Surrogate-model predictions

formula & functional & interface separation energy [J/m2] \\
\hline
TiIr3 (110)/Ti (10-11) interface & ML-predicted r2SCAN+rVV10 & 6.75 \\
TiSi2 (021) [Cmcm]/LuIr2 (110) interface & ML-predicted r2SCAN+rVV10 & 4.55 \\